Machine-learning estimates, not calculations

α-quartz GeO2, Cr_i–As_Ge complex by ML-predicted DFT-HSE06 => complex binding energy for Fermi energy at mid-gap (energy released on pairing) -0.1 eV
hexagonal La2O3 (No. 164), N_O–Li_La complex by ML-DFT-HSE06 => complex binding energy for (Li_La–N_O)^{2+} from Li_La^{2-} + N_O^{4+} (energy released on pairing) 2.62 eV
wurtzite AlN (P63mc), As on N's site next to Fe on Al's site by ML-estimated DFT-HSE06 => complex binding energy for (As_N–Fe_Al)^{2+} from As_N^{2+} + Fe_Al^{0} (energy released on pairing) 1.22 eV
baddeleyite-type HfO2, C_Hf–As_O complex by ML-predicted DFT-HSE06 => complex binding energy for neutral pair from neutral constituents (energy released on pairing) 2.69 eV
β-Si3N4, Mg_Si–Be_Si complex by estimated DFT-HSE06 => complex binding energy for Fermi energy at the valence band edge (energy released on pairing) 1.51 eV
ZnSe (F-43m), Mn migration by the interstitial mechanism, zinc-blende, charge +2 by estimated DFT-r2SCAN => migration barrier 0.57 eV
CdTe, Ca_i diffusion, +2 charge state by estimated DFT-r2SCAN => migration barrier 0.91 eV
rutile TiO2 (P42/mnm), interstitial Be next to interstitial Fe by ML-estimated DFT-HSE06 (remark: shallow levels aren't counted) => E(3+/2+) - E_VBM 2.92 eV
monoclinic ZrO2 (No. 14), S_O–Li_Zr complex by ML-predicted DFT-HSE06 => complex binding energy for (Li_Zr–S_O)^{+} from Li_Zr^{-} + S_O^{2+} (energy released on pairing) 4.27 eV
monoclinic Ga2O3, Se_O–Fe_Ga complex by surrogate DFT-HSE06 => complex binding energy for (Fe_Ga–Se_O)^{0} from Fe_Ga^{0} + Se_O^{0} (energy released on pairing) 0.05 eV
zircon-type HfSiO4 (No. 141), P_i diffusion, +3 charge state by ML-predicted DFT-r2SCAN => migration barrier 1.77 eV
θ-Al2O3 (No. 12), Te_O–Sr_Al complex by ML-DFT-HSE06 => complex binding energy for neutral pair from neutral constituents (energy released on pairing) 2.07 eV